Approximate values: calculated results with some random noise added.

In this work, the ΔE_seg (bulk Si → interface) for the Si0.5Ge0.5/Si(001) heterojunction with Na incorporated interstitially at the interface (impurity sheet density 0.84×10¹⁴ cm⁻²) (remark: the alloy is an ordered stand-in) at the approximate DFT-r2SCAN level is -0.1 eV.
Here the transition level (3-/4-) above E_v for a Ga–Ga defect pair (Ga(Sb)–Ga(Sb)) in gallium antimonide-I (remark: at or just beyond a band edge in HSE06) is given by approximate DFT-HSE06 as about 0.99 eV.
The approximate r2SCAN+rVV10 with HSE06 band edges result for the E_v(film) - E_v(substrate) of a film of hexagonal SrP(10-10) on orthorhombic InVO4(001) is about 3.99 eV.
The short answer is that the approximate DFT-r2SCAN upper bound on the migration barrier in the (2 0 -1) plane for Pt diffusing interstitially in β-gallium oxide (No. 12, charge state 0) is 2.3 eV.
The segregation energy E_seg from the bulk for substitutional C on Si site 3 (2 Zr and 4 Si neighbors) in layer 1 of the a-Zr0.50Si0.50/Si interface (sample 3), according to approximate r2SCAN (VASP, relaxed), is about -0.2 eV.
The ΔG_seg at grain boundaries for Bi solute in Cu at 600 K, according to approximate DFT-r2SCAN, is about -1.1 eV.
Within approximate DFT-HSE06, the pairing energy for neutral pair from neutral constituents (isolated defects minus complex) for a Be–Be defect pair (Be(B)–Be(B)) in cubic boron arsenide comes to -0.04 eV.
[approximate DFT-HSE06] The transition level (+/-) above E_v for an Al–Zr defect pair (Al(La)–Zr(La)) in hexagonal lanthanum oxide (No. 164) is 4.31 eV.
The approximate DFT-r2SCAN prediction for the upper-bound estimate of the three-dimensional migration energy barrier of La diffusing interstitially in polar orthorhombic hafnium oxide (No. 29, charge state +3) (remark: In r2SCAN a form with the displaced host atom further from the guest, or the host further rearranged, lies up to 0.3 eV below the lowest compact form; The r2SCAN search in 96 sites also met a path whose top is at only about 2.9 eV) is about 4.34 eV.
The approximate DFT-HSE06 pairing energy for (Na(Ca)-F(i)) (q = -2) from Na(Ca) (q = -1) + F(i) (q = -1) (isolated defects minus complex) for a Na–F defect pair (Na(Ca)–F(i)) in fluorite calcium fluoride is about -0.5 eV.
The approximate DFT-HSE06 data give the pairing energy for neutral pair from neutral constituents (isolated defects minus complex) for a C–N defect pair (C(Si)–N(C)) in 4H-silicon carbide as about 1.3 eV.
Going by approximate DFT-r2SCAN, the energy with respect to the main interfacial site when replacing silicon in the first atomic layer of Si0.5Ge0.5 for Be in place of Ge or Si at the interface of Si0.5Ge0.5 on Si(111) (1.95×10¹⁴ per cm²) (remark: the alloy is an ordered stand-in) should be about -0.01 eV.
This section concerns a N–vacancy defect pair (N(C)–V(C)) in 4H-silicon carbide, whose pairing energy for neutral pair from neutral constituents (isolated defects minus complex) in approximate DFT-HSE06 is 1.6 eV.
For the Ge/Si(001) heterojunction with Pb on an interfacial Ge or Si site (impurity sheet density 1.69×10¹⁴ cm⁻²), the approximate DFT-r2SCAN ΔE_seg (bulk Ge → interface) is 0.1 eV.
Modelling diffusion of Si-site As via Si vacancies in 3C-silicon carbide (No. 216, charge state 0, unpaired electrons: 1) with approximate DFT-r2SCAN, one finds that the highest transition-state energy among solute hops is 4.10 eV.
Result for Te substituting for As or P at the In0.5Ga0.5As/InP(001) interface (impurity sheet density 0.72×10¹⁴ cm⁻²), approximate DFT-r2SCAN level, bulk-to-interface segregation energy ΔE_seg (InP bulk reference): -0.04 eV.
Method: approximate DFT-r2SCAN; property: pairing energy for (F(O)-V(Y)) (q = +2) from F(O) (q = +1) + V(Y) (q = +1) (isolated defects minus complex); structure: F on O's site next to a vacancy of Y in cubic Y2O3 (Ia-3) (remark: the host may rearrange around F_O–v_Y(+2); the host may rearrange around v_Y(+1)); value: about 0.75 eV.
